Predictions of a model fitted to DFT for materials that may not exist (not calculations):

[ML-DFT (r2SCAN)] tetragonal Ni2Pd2InGa3 [I4/mmm]: predicted band gap = 0.00 eV
[ML-DFT (r2SCAN)] monoclinic Mn3Zn2HgSe4I4 [C2]: predicted band gap = 1.89 eV
[ML-DFT (r2SCAN)] SrPd3C8 [C2]: predicted band gap = 0.00 eV
[ML-DFT (r2SCAN)] monoclinic Y2ZnFe2Pd2As4 [Pm]: predicted band gap = 0.00 eV